These calculated values have been blurred a little, so none is exact

{"formula": "rhombohedral LaAlO3", "sg": "R-3c", "case": "nearest-neighbour configuration of N on the O sublattice and Hf occupying one Al site", "xc": "approximate HSE06", "remark": "Hf_Al–N_O(+5) is lower with its parts further apart; Hf_Al–N_O(+5) may not be converged", "energy lowering upon pairing, Hf_Al(+1) + N_O(+4) → Hf_Al–N_O(+5) [eV]": -0.84}
{"formula": "4H-SiC", "case": "P_Si substitution paired with Sc in place of one Si atom", "xc": "approximate HSE06", "binding energy at E_F = the valence band's top [eV]": 0.62}
{"formula": "monoclinic HfO2", "sg": "P21/c", "case": "Sr-on-Hf substitution paired with In on the Hf sublattice at nearest-neighbour distance", "xc": "approximate HSE06", "remark": "the host may rearrange around In_Hf–Sr_Hf(-1); the host may rearrange around Sr_Hf(0)", "binding energy for In_Hf(-1) + Sr_Hf(0) → In_Hf–Sr_Hf(-1) [eV]": 0.66}
{"formula": "Hf0.5Zr0.5O2 in hafnia's polar orthorhombic form, with Hf and Zr in alternate (001) planes", "case": "interstitial H next to interstitial H", "xc": "approximate HSE06", "binding energy of the complex formed via H_i(-1) + H_i(-1) → H_i–H_i(-2) [eV]": 0.38}
{"formula": "diamond-cubic Ge", "case": "C on the Ge site paired with N replacing a Ge atom", "xc": "approximate HSE06", "charge-neutral pair binding energy [eV]": 0.59}
{"formula": "bixbyite Y2O3", "case": "single Ca atom replacing Y with Ca occupying one Y site as its nearest neighbour", "xc": "approximate HSE06", "binding energy of the neutral pair [eV]": 0.89}
{"formula": "InGaZnO4", "sg": "P2/m", "case": "complex of hafnium on the indium site and an indium vacancy, an ordered alloy", "xc": "approximate HSE06", "remark": "Hf_In–v_In can rearrange into a lower defect", "binding energy (positive if they attract) (Fermi level at the conduction band's bottom) [eV]": 1.42}
{"formula": "zinc-blende SiGe", "sg": "F-43m", "case": "Si monovacancy as a nearest neighbour of a vacant Si site, an ordered alloy", "xc": "approximate HSE06", "remark": "v_Si–v_Si(-2) can rearrange into a lower defect; v_Si–v_Si can rearrange into a lower defect", "pair binding energy (v_Si(-1) + v_Si(-1) → v_Si–v_Si(-2)) [eV]": 0.7}
{"formula": "diamond cubic Si", "case": "As on Si's site next to P on Si's site", "xc": "approximate HSE06", "equilibrium binding energy at the valence band's top [eV]": -0.72}
{"formula": "monoclinic ZrO2", "case": "complex of a single Ca atom replacing Zr and one Al atom in place of a host Zr atom at nearest-neighbour separation", "xc": "approximate HSE06", "remark": "the host may rearrange around Al_Zr–Ca_Zr(0); the host may rearrange around Ca_Zr(0)", "binding energy associated with Al_Zr(0) + Ca_Zr(0) → Al_Zr–Ca_Zr(0) [eV]": 1.45}
{"formula": "bulk 2H-MoS2", "case": "Ti on the Mo sublattice as a nearest neighbour of Cl at a site normally held by S", "xc": "approximate HSE06", "binding energy for Cl_S(+1) + Ti_Mo(-2) → Cl_S–Ti_Mo(-1) [eV]": 1.32}
{"formula": "β-Si3N4", "case": "O on N's site next to interstitial O", "xc": "approximate HSE06", "remark": "the host may rearrange around O_i(-2)", "pair binding energy for a Fermi level at mid-gap [eV]": 3.12}
{"formula": "bixbyite In2O3", "case": "1NN complex of substitutional F on the O site with the In monovacancy", "xc": "approximate HSE06", "binding energy for all-neutral constituents [eV]": 1.97}
{"formula": "MgO", "sg": "Fm-3m", "case": "N on O's site next to N on O's site", "xc": "approximate HSE06", "binding energy evaluated at mid-gap [eV]": -0.28}
{"formula": "α-Al2O3", "case": "Si on Al's site next to Zn on Al's site", "xc": "approximate HSE06", "charge-conserving binding energy for Si_Al(-1) + Zn_Al(-1) → Si_Al–Zn_Al(-2) [eV]": 0.21}
{"formula": "In0.5Ga0.5As, with In and Ga in alternate (001) planes (the real alloy is mostly random)", "case": "Si on the Ga sublattice and the In monovacancy side by side", "xc": "approximate HSE06", "remark": "Si_Ga–v_In can rearrange into a lower defect; v_In can rearrange into a lower defect", "energy lowering upon pairing, Si_Ga(+1) + v_In(-1) → Si_Ga–v_In(0) [eV]": 0.48}
{"formula": "zinc-blende GaAs", "case": "Ga on As's site next to Mg on Ga's site", "xc": "approximate HSE06", "association energy for Ga_As(+1) + Mg_Ga(-1) + 3 h⁺ → Ga_As–Mg_Ga(+3) [eV]": 0.57}
{"formula": "zircon, ZrSiO4", "case": "one N atom in place of a host O atom as a nearest neighbour of substitutional Al on the Si site", "xc": "approximate HSE06", "fixed-charge binding energy for Al_Si(-1) + N_O(-1) → Al_Si–N_O(-2) [eV]": -0.51}
{"formula": "HfSiO4", "sg": "I41/amd", "case": "first-neighbour pair formed by the F-on-O substitution and an interstitial H atom", "xc": "approximate HSE06", "remark": "the host may rearrange around F_O–H_i(-2); the host may rearrange around F_O(-1)", "energy lowering upon pairing, F_O(-1) + H_i(-1) → F_O–H_i(-2) [eV]": -0.29}
{"formula": "wurtzite ZnO", "sg": "P63mc", "case": "Li on the Zn site paired with Mg on the Zn site", "xc": "approximate HSE06", "remark": "a level of Li_Zn(0) may be missing; Li_Zn probably holds its hole too weakly here", "binding energy (positive if they attract) (Li_Zn(0) + Mg_Zn(0) → Li_Zn–Mg_Zn(0)) [eV]": -0.11}
{"formula": "beta-Ga2O3", "sg": "C2/m", "case": "single S atom replacing O with a single In atom replacing Ga as its nearest neighbour", "xc": "approximate HSE06", "neutral complex dissociation energy [eV]": -0.29}
{"formula": "rutile GeO2", "case": "single H interstitial in the first coordination shell of an empty Ge lattice site", "xc": "approximate HSE06", "remark": "the host may rearrange around v_Ge–H_i(0); v_Ge–H_i can rearrange into a lower defect; the host may rearrange around v_Ge(-1); v_Ge can rearrange into a lower defect", "binding energy associated with v_Ge(-1) + H_i(+1) → v_Ge–H_i(0) [eV]": 2.65}
{"formula": "α-quartz SiO2", "sg": "P3221", "case": "nearest-neighbor pair of interstitial H and a Sn_Si substitution", "xc": "approximate HSE06", "binding energy (positive if they attract) (Sn_Si(0) + H_i(+1) → Sn_Si–H_i(+1)) [eV]": 0.28}
{"formula": "bulk hexagonal BN", "case": "H interstitial immediately neighbouring interstitial H", "xc": "approximate HSE06", "binding energy associated with H_i(-1) + H_i(+1) → H_i–H_i(0) [eV]": 2.69}